Learned estimates of DFT results for possibly hypothetical materials (not simulated directly):

[ML-r²SCAN+rVV10] amorphous Zn–Hf–Ga–Sn–O (16.9 at.% Zn, 8 at.% Hf, 7.6 at.% Ga, 7.6 at.% Sn and 59.8 at.% O) (remark: a learned potential made the glass): mass density ρm = 6.71 g/cc
[ML-r²SCAN+rVV10] amorphous Zr22.3Hf16.2O30.8N30.8 (remark: a learned potential made the glass): mass density ρm = 7.47 g/cc
[ML-DFT-r2SCAN] hafnium-yttrium-silicon glass (59 at.% Hf, 25 at.% Y and 16 at.% Si) (remark: a learned potential made the glass): mass density ρm = 9.87 g/cc
[ML-r²SCAN+rVV10] amorphous Sr20.3Al18.1B5.7O55.9 (remark: a learned potential made the glass): mass density ρm = 3.66 g/cc
[ML-r²SCAN+rVV10] amorphous La45Zr39Se9Pb7 oxide (remark: a learned potential made the glass): mass density ρm = 5.97 g/cc
[ML-r²SCAN+rVV10] amorphous Al76Co14Fe10 oxynitride with 5% N (remark: a learned potential made the glass): mass density ρm = 3.64 g/cc
[ML-r²SCAN+rVV10] amorphous Ti17.8Ta8.9Zr5.1O68.2 (remark: a learned potential made the glass): mass density ρm = 5.51 g/cc
[ML-DFT-r2SCAN] amorphous Fe56Si28W16 (remark: a learned potential made the glass): mass density ρm = 9.11 g/cc
[ML-r²SCAN+rVV10] amorphous Si19.9Ge8.6Lu5.8O65.7 (remark: a learned potential made the glass): mass density ρm = 3.70 g/cc
[ML-DFT-r2SCAN] amorphous Mo67Ni28Al5 (remark: a learned potential made the glass): mass density ρm = 9.54 g/cc
[ML-r²SCAN+rVV10] amorphous Nb21.8Hf13.3O32.4N32.4 (remark: a learned potential made the glass): mass density ρm = 6.96 g/cc
[ML-r²SCAN+rVV10] amorphous Ge27Se49Te24 (remark: a learned potential made the glass): mass density ρm = 4.56 g/cc